ML-r2SCAN+rVV10 with HSE06 band edges predicts that AgMg(110) on top of SrO(001) has an electron barrier of 1.88 eV.
ML-r2SCAN+rVV10 with HSE06 band edges gives a chlorine atom occupying a selenium lattice site in KCu2NbSe4 in Ama2 (remark: further charges may be stable) a transition level above valence band (+1/0) of 1.35 eV.
ML-r²SCAN predicts that Ca3Pd3Al8 in C2/m has a formation energy of -0.60 eV/atom.
ML-r2SCANh gives Sr24Sn3SiO32 in Pm-3m a formation energy of -2.80 eV/atom.
ML-r2SCAN+U gives CAsV4O12 in P1 a hole mass of 12.1 m_e.
ML-HSE06 on a learned potential's paths gives interstitial oxygen (O_i) diffusion in Sm2OSeF2 in P6_3/m (ion charge: 2, path: the easiest) a migration barrier of 0.53 eV.
ML-r²SCAN predicts that K4Nb(CN)6 in P2_1/c has a mean electron effective mass of 4.4 m_e.
ML-r²SCAN gives Y2Mn15Ga2 in R-3m a plasma frequency of 1.45 eV.